* Ag3In2La4 [#139]: ML-r2SCAN predicted band gap 0.00 eV